LiMnPaS4 (space group Imma) was studied in ML-r2SCAN+rVV10, where its direction-averaged phonon thermal conductivity of the isotopically pure crystal at room temperature from the Boltzmann transport equation with r2SCAN equals 2.66 W/(m K). Within ML-r2SCAN meta-GGA, Lu3Ge2BiO10 (space group C2/c) (evaluated at temperature T = 300 K) is found to have an isotopically pure lattice thermal conductivity of 1.94 W/(m K).